# Predictions of a model fitted to DFT for materials that may not exist (not calculations)

With ML-r²SCAN+rVV10, we obtain for a NiSi₂ (111) contact to ML WSe₂ a rigid work of separation of 0.36 J m-2.

With ML-r²SCAN+rVV10, we obtain for a Cu (111) contact to ML WSe₂ a rigid work of separation of 0.78 J m-2.

With ML-r²SCAN+rVV10, we obtain for monolayer PdSe2 on CoSi2(111) a rigid work of separation of 2.07 J m-2.

With ML-r²SCAN+rVV10, we obtain for a Zn (0001) contact to ML WSSe (Se side down) a rigid work of separation of 0.43 J m-2.